Surrogate-model predictions

We ran ML-hybrid DFT (HSE06) on a complex of chromium in an interstitial position and a silver atom occupying a silicon lattice site in 4H-silicon carbide and found that its pair binding energy for neutral pair from neutral constituents (positive if bound) is 4.01 eV.
When a complex of vanadium in an interstitial position and a lithium atom occupying a hafnium lattice site in polar orthorhombic hafnium oxide in Pca2<sub>1</sub> is calculated with ML-hybrid DFT (HSE06), the pair binding energy for Fermi level at the host's own trapped hole's level (positive if bound) is 1.14 eV.